* β-Ga₁.₇₅In₀.₂₅O₃/β-In₀.₅Al₁.₅O₃ heterojunction on a (001) β-Ga₂O₃ substrate: an ML model of a dielectric-dependent hybrid+SOC (remark: this method failed a lab check) hole barrier from the first layer into the second 0.28 eV
* PbSnO3/AgNbO3 on SrSnO3(001): an ML model of a dielectric-dependent hybrid+SOC (remark: this method failed a lab check) hole barrier from the first layer into the second -0.22 eV
* β-Al1.25In0.25Ga0.5O3/β-AlIn0.5Ga0.5O3 on β-Al0.25Ga1.75O3(010): an ML model of a dielectric-dependent hybrid+SOC (remark: this method failed a lab check) hole barrier from the first layer into the second -0.11 eV
* β-Al0.75Ga1.25O3/β-In0.25Ga1.75O3 on β-Al1.25Ga0.75O3(010): an ML model of a dielectric-dependent hybrid+SOC (remark: this method failed a lab check) hole barrier from the first layer into the second 0.00 eV